1. MgIn3S4 (space group I4/mmm, No. 139): ML-r²SCAN+rVV10 estimated band gap 0.00 eV
2. GaSiSe (space group R-3m, No. 166): ML-optB86b-vdW estimated band gap 0.75 eV
3. Nb2O2(S2O5)(SO3)2 (space group R-3m, No. 166): ML-r²SCAN estimated band gap 1.94 eV
4. Ni13Pt3 (space group P-1, No. 2): ML-r²SCAN estimated band gap 0.00 eV
5. Y2Sr2O5 (space group Pna21, No. 33): ML-r²SCAN+U estimated band gap 4.01 eV
6. Sr3Pt2O7 (space group P1, No. 1): ML-r²SCAN estimated band gap 0.94 eV
7. C3H5N5O3Zn (space group Cc, No. 9): ML-r²SCAN+rVV10 estimated band gap 4.83 eV
8. CuH31C27N5O8 (space group I4/mcm, No. 140): ML-r²SCAN+rVV10 estimated band gap 1.72 eV
9. ZrUNiRhAu4O10 (space group R3m, No. 160): ML-r²SCAN+U estimated band gap 0.44 eV
10. ordered Rb0.5Na0.5VO3 (space group C2/c, No. 15): ML-r²SCAN+U estimated band gap 3.55 eV
11. LiVF5 (space group C2/c, No. 15): ML-r²SCAN+U estimated band gap 1.70 eV
12. LaScIr2Ga2 (space group P-3m1, No. 164): ML-r²SCAN estimated band gap 0.00 eV
13. BaSrAl4O8 (space group P-31m): ML-r²SCAN estimated band gap 5.12 eV
14. ZrPdSb2 (space group P-3m1, No. 164): ML-r²SCAN estimated band gap 0.00 eV
15. Fe(HSO4)(SO4) (space group P1): ML-r²SCAN+U+rVV10 estimated band gap 2.54 eV
16. Ga12SbAs2P9 (space group Cc, No. 9): ML-r²SCAN+rVV10 estimated band gap 1.40 eV